Estimates, from a fitted model

For each compound: ML-estimated forbidden gap [eV]; ML-estimated tensile modulus [GPa]
NaInSe0.53S1.47: 2.8 61
SrK2Sn3S6: 2.0 41.1
TlI0.92Br0.08: 2.6 23.0
InSb0.97As0.03: 0.17 55
Ge0.84Si0.16Sn: 0.40 79
Y4Se3S4: 1.7 77
Ga0.1Sc0.9CuBa0.03O2: 3.7 132
Sn0.9Ag0.1O2: 3.5 199
Zn0.02Cd0.98S: 2.5 48.8
BaLaTi0.99Ge0.01FeO6: 2.3 189
Cu0.39Ag0.61BiP2Se6: 1.3 34.0
TeAsSe: 0.9 33.7
Si0.7Ge0.3P: 1.5 68
LiZn4As3: 1.0 85
Al4CdS7: 3.9 58
orthorhombic Pd0.95Br0.05SeS (Pbca, #61): 0.75 54
MgSnAs2: 1.1 60
Ca3Sc2Cr2Se2O5: 1.3 129
Zn2TiO9As1.9P0.1: 3.6 93
hexagonal Al0.999S0.999As0.002 (P63/mmc, #194): 2.7 53
Ba4MnTiO8: 2.1 132
Ni3I2O8: 3.1 95
Cs2Ce2Sn2S9: 2.1 33.0
RbPrCoS3: 1.4 44.5
RbLa2AgS4: 2.5 60
CuGa0.53In0.47Se2: 1.3 68
ZnTa2S6: 1.1 58
orthorhombic YbPrTe3 (Cmcm, #63): 0.8 57
Eu0.71Ba0.29Zn2As2: 0.9 83
Ga2Hg2Te2Se3: 1.3 46.1
AgH0.8Li0.2F2: 4.0 22.6
Rb6TlGaPd9Se14: 1.3 26.4